formula, method, remark, predicted band gap Eg including band-tail states [eV]
amorphous Al66Ti34 oxide, ML-r2SCAN, a learned potential made the glass, 3.10